Within ML-r2SCAN+rVV10, the (001) surface of In3GaP4 [I-42m] (from the bulk band edges) is found to have an ionization energy of 4.99 eV. Vanadium diffusing interstitially in SrV2O2 [I41/amd, tetragonal] (ion charge: 1, path: the easiest) was studied in ML-r2SCAN on a learned potential's paths, where its migration barrier equals 0.88 eV. Within ML-r2SCAN, CaHg2Ge9O3 [P4/m] is found to have a plasma frequency of 1.53 eV. Interstitial S in Sb4Se5S [Pmn21] (in the growth that favours it most) was studied in ML-r2SCAN+rVV10 with HSE06 band edges (remark: further charges may be stable), where its formation energy with Fermi level in mid gap equals 0.96 eV. Ba3Y16W2Se24O9 [I-42d, tetragonal] (temperature: 300 K) was studied in ML-r2SCAN, where its isotopically pure lattice thermal conductivity equals 0.86 W/(m K). C2/m NbAs2(20-1) on F-43m BAs(110) was studied in ML-r2SCAN+rVV10 (remark: this method failed a lab check), where its work of separation equals 1.45 J/m². Ba10YAlZn21Pd4 [R-3, rhombohedral] was studied in ML-r2SCAN, where its energy of formation equals -0.33 eV/atom. Ni6Ga2B (1 1 0) [Fm-3m, cubic] was studied in ML-RPBE, where its adsorption energy of H by RPBE equals -0.55 eV.